Surrogate-model predictions

[ML-r2SCAN with HSE06's shift] a-(Al2O3)0.568(HfO2)0.305(La2O3)0.127 (remark: a learned potential made the glass; this method failed a lab check): estimated optical band gap Eg from the Tauc plot = 6.04 eV
[ML-r2SCAN with HSE06's shift] a-(SiO2)0.561(Al2O3)0.17(GeO2)0.152(MgO)0.117 (remark: a learned potential made the glass; this method failed a lab check): estimated optical band gap Eg from the Tauc plot = 5.47 eV